Surrogate-model predictions

1. Pm-3n Mo3Ga(110) on I4/mcm TiSb2(110): surrogate r2SCAN+rVV10 work of separation W_sep 3.6 J/m²